ML-r2SCAN+rVV10 with HSE06 band edges predicts that GeO2(110) [P42/mnm]/Ta3N5(001) [Cmcm] has a VBO (GeO2 relative to Ta3N5) of -2.76 eV. ML-r2SCAN+rVV10 with HSE06 band edges gives InF3(01-12) [R-3c]/NaErS2(0001) [R-3m] (remark: 4f levels left out) a VBO (InF3 relative to NaErS2) of -5.80 eV. ML-r2SCAN+rVV10 with HSE06 band edges predicts that InN(11-20) [P63mc]/Rb2P3(111) [Fmmm] has a VBO (InN relative to Rb2P3) of -0.97 eV. ML-r2SCAN+rVV10 with HSE06 band edges gives KF(100) [Fm-3m]/BiCuS2(001) [Pnma] a VBO (KF relative to BiCuS2) of -2.67 eV. ML-r2SCAN+rVV10 with HSE06 band edges gives TiPtGe(110) [F-43m]/Al2O3(0001) [R-3c] a VBO (TiPtGe relative to Al2O3) of 3.77 eV. ML-r2SCAN+rVV10 with HSE06 band edges gives GdVO4(110) [I41/amd]/SrTa4O11(11-20) [P6322] (remark: 4f levels left out) a VBO (GdVO4 relative to SrTa4O11) of -0.76 eV. ML-r2SCAN+rVV10 with HSE06 band edges predicts that Fm-3m Li2S(110) on P2/c ScNbO4(010) has a VBO (Li2S relative to ScNbO4) of 2.03 eV. ML-r2SCAN+rVV10 with HSE06 band edges gives ZnSe(100) [F-43m]/BeSe(110) [F-43m] a VBO (ZnSe relative to BeSe) of 0.54 eV. ML-r2SCAN+rVV10 with HSE06 band edges predicts that Fmmm Cs2P3(111) on Ia-3 Lu2O3(110) has a VBO (Cs2P3 relative to Lu2O3) of 2.65 eV. ML-r2SCAN+rVV10 with HSE06 band edges gives Zn2SnO4(101) [Imma] [spinel (111)]/CaMg2N2(0001) [P-3m1] a VBO (Zn2SnO4 relative to CaMg2N2) of -2.35 eV. ML-r2SCAN+rVV10 with HSE06 band edges gives P42/mnm TiO2(110) on P63/mmc MoTe2(0001) a VBO (TiO2 relative to MoTe2) of -2.61 eV. ML-r2SCAN+rVV10 with HSE06 band edges gives I4/mmm Ba4As2O(001) on Amm2 BaTiO3(100), fit 3 a VBO (Ba4As2O relative to BaTiO3) of 3.21 eV. ML-r2SCAN+rVV10 with HSE06 band edges predicts that YScO3(100) [Pnma]/Zn2SnO4(100) [Imma] [spinel (110)] has a VBO (YScO3 relative to Zn2SnO4) of -0.51 eV. ML-r2SCAN+rVV10 with HSE06 band edges gives BaSb2O6(10-12) [P-31m]/AlAs(110) [F-43m] a VBO (BaSb2O6 relative to AlAs) of -3.55 eV. ML-r2SCAN+rVV10 with HSE06 band edges predicts that PrOBr(001) [P4/nmm]/BN(100) [F-43m] (remark: 4f levels left out) has a VBO (PrOBr relative to BN) of -1.27 eV. ML-r2SCAN+rVV10 with HSE06 band edges gives Fm-3m CeO2(111) on R-3m Y2Te2S(0001) a VBO (CeO2 relative to Y2Te2S) of -1.30 eV. ML-r2SCAN+rVV10 with HSE06 band edges gives Sn2S3(101) [Pnma]/NiF2(110) [P42/mnm], coincidence cell 4 a VBO (Sn2S3 relative to NiF2) of 3.34 eV. ML-r2SCAN+rVV10 with HSE06 band edges predicts that GaN(11-20) [P63mc]/CdZnTe2(100) [P-4m2] [zincblende (110)] has a VBO (GaN relative to CdZnTe2) of -1.34 eV. ML-r2SCAN+rVV10 with HSE06 band edges predicts that P42/mnm ZnF2(100) on Fd-3m Ge(100) has a VBO (ZnF2 relative to Ge) of -5.11 eV. ML-r2SCAN+rVV10 with HSE06 band edges gives PtS2(0001) [P-3m1]/PbZrO3(011) [Pbam], coincidence cell 3 a VBO (PtS2 relative to PbZrO3) of 0.61 eV. ML-r2SCAN+rVV10 with HSE06 band edges gives P42/m La2Pd2O5(100) on F-43m BN(100), fit 2 a VBO (La2Pd2O5 relative to BN) of -0.73 eV. ML-r2SCAN+rVV10 with HSE06 band edges gives Fm-3m CaS(100) on I-42m Cu2ZnSiTe4(001) a VBO (CaS relative to Cu2ZnSiTe4) of -1.63 eV. ML-r2SCAN+rVV10 with HSE06 band edges predicts that CdSe(100) [F-43m]/KPrO2(0001) [R-3m] (remark: 4f levels left out) has a VBO (CdSe relative to KPrO2) of 0.37 eV. ML-r2SCAN+rVV10 with HSE06 band edges predicts that ZnSb2O6(100) [P42/mnm]/Zr3GeO8(001) [I-42m] has a VBO (ZnSb2O6 relative to Zr3GeO8) of -0.17 eV. ML-r2SCAN+rVV10 with HSE06 band edges predicts that AlGaN2(100) [Pmc21] [wurtzite (11-20)]/K2PdCl4(001) [P4/mmm] has a VBO (AlGaN2 relative to K2PdCl4) of 0.82 eV. ML-r2SCAN+rVV10 with HSE06 band edges predicts that Bi2O2Se(112) [I4/mmm]/SnNb2O6(100) [C2/c] has a VBO (Bi2O2Se relative to SnNb2O6) of 0.06 eV. ML-r2SCAN+rVV10 with HSE06 band edges predicts that Gd2O3(110) [Ia-3]/SrO(100) [Fm-3m] (remark: 4f levels left out) has a VBO (Gd2O3 relative to SrO) of -0.41 eV. ML-r2SCAN+rVV10 with HSE06 band edges gives Ba2OTe(001) [P4/nmm]/HgCdTe2(001) [P-4m2] [zincblende (100)] a VBO (Ba2OTe relative to HgCdTe2) of -0.45 eV. ML-r2SCAN+rVV10 with HSE06 band edges gives CuGaTe2(110) [I-42d]/SrSe(100) [Fm-3m] a VBO (CuGaTe2 relative to SrSe) of 1.06 eV. ML-r2SCAN+rVV10 with HSE06 band edges predicts that F-43m BeTe(110) on Cmc21 Cs2S3(010) has a VBO (BeTe relative to Cs2S3) of -0.84 eV. ML-r2SCAN+rVV10 with HSE06 band edges gives MoO3(100) [Pnma]/4H SiC(10-10) a VBO (MoO3 relative to SiC) of -1.55 eV. ML-r2SCAN+rVV10 with HSE06 band edges predicts that I41/a BaMoO4(112) on Fm-3m Li2O(111) has a VBO (BaMoO4 relative to Li2O) of -2.39 eV.